Task: estimate the ML-DFT-r2SCAN result for the (001) face of sodium ferrite (NaFeO2) in I-42d, No. 122.
Answer: surface energy 1.22 J/m2

Task: estimate the ML-DFT-HSE06 result for the (01-1) face of SrCuP2O7 in P-1, No. 2 (from the bulk band edges).
Answer: ionization energy 8.02 eV

Q: What does ML-DFT-r2SCAN give for the (110) face of SrCa3Sn4O12 in Pm, No. 6?
A: The ionization energy is 5.43 eV.

Task: estimate the ML-r2SCAN with HSE06 band edges result for V_{O} in Mg3Be3S5O in P3, No. 143 (growth conditions most conducive to defect formation) (remark: further charges may be stable).
Answer: formation energy with Fermi level in mid gap 1.07 eV

Task: estimate the ML-DFT-r2SCAN result for La6CoSn2S14 in P3, No. 143 (remark: without LO-TO splitting).
Answer: highest zone-center phonon frequency 387 cm-1

Q: What does ML-DFT-r2SCAN give for the (010) face of RaNb8O14 in Pbam, No. 55?
A: The ionization energy is 5.27 eV.

Task: estimate the ML-DFT-r2SCAN result for hydrogen in copper at 750 K.
Answer: free energy of segregation to grain boundaries -0.20 eV

Q: What does ML-r2SCAN+U give for Cu2Ti5O11 in P1?
A: The shear modulus is 40.6 GPa.

Q: What does ML-DFT-r2SCAN give for V4Cr3Al in P4/mmm?
A: The bulk modulus is 125 GPa.

Task: estimate the ML-r2SCAN+rVV10 with HSE06 band edges result for a film of nickel(111) on sodium fluoride (001) (rock salt type).
Answer: electron barrier 4.02 eV

Task: estimate the ML-r2SCAN+rVV10 result for a film of AlB2-type ytterbium disilicide (11-21) on monoclinic niobium diarsenide (001) (remark: this method failed a lab check).
Answer: work of separation 2.53 J/m²

Q: What does ML-r2SCAN+rVV10 give for amorphous 71TeO2–25.2In2O3–3.9K2O (mol%) (remark: a learned potential made the glass)?
A: The formation energy is -1.45 eV/atom.